Estimates from a network trained on simulations for real and hypothetical materials (not first-principles results).

At the ML-HSE06 with spin-orbit coupling where it matters, averaged at 300 K, over all directions level, Cd2BeTe3 [P21/c] shows a mean hole mass in HSE06 of 0.58 mₑ. According to ML-r2SCAN+rVV10, I4/mmm Pt2Si(101) on Fm-3m TaN(100) (remark: this method failed a lab check) has a work of separation of 2.22 J/m².